Machine-learning estimates, not calculations

ML-HSE06 predicts that a Sc atom occupying an Al site paired with an extra, interstitial Cr atom in wurtzite AlN has a fixed-charge binding energy for Sc_Al(0) + Cr_i(0) → Sc_Al–Cr_i(0) of 0.58 eV.
ML-r2SCAN predicts that Ag interstitial in charge state +2 in GeO2 in P3121 (α-quartz) has a rate-limiting migration barrier of 0.28 eV.